# Learned estimates of DFT results for real and hypothetical materials (not first-principles results)

Ga3 La1 Pt2 (space group P6/mmm) by ML-r²SCAN → compression modulus 130 GPa
Se-Te-Ga-Ge-As glass (24 at.% Te, 17 at.% Ga, 16 at.% Ge and 15 at.% As, balance Se) by ML-r²SCAN+D3 (remark: a learned potential made the glass) → per-atom formation energy -0.18 eV atom⁻¹
Ag3 F6 Na1 (space group Amm2) by ML-r²SCAN → compression modulus 56 GPa
Sr2FeSbO6 (space group P21/c), (010) surface, from the bulk band edges by ML-r²SCAN+U → IP 6.54 eV